{"formula": "amorphous W0.71Al0.13Ge0.16", "xc": "ML-DFT (r2SCAN)", "remark": "a learned potential made the glass; the modulus is about 15% above a fully relaxed glass's", "Young's modulus [GPa]": 191}
{"formula": "amorphous Si0.29C0.64O0.07 (mass density 2.699 g cm⁻³)", "xc": "ML-r2SCAN+rVV10", "remark": "a learned potential made the glass", "Young's modulus [GPa]": 245}
{"formula": "amorphous Ti0.57Ba0.43O1.57", "xc": "ML-r2SCAN+rVV10", "remark": "a learned potential made the glass", "Young's modulus [GPa]": 64}
{"formula": "amorphous Cu0.74Fe0.26", "xc": "ML-DFT (r2SCAN)", "remark": "a learned potential made the glass; the modulus is about 15% above a fully relaxed glass's", "Young's modulus [GPa]": 100}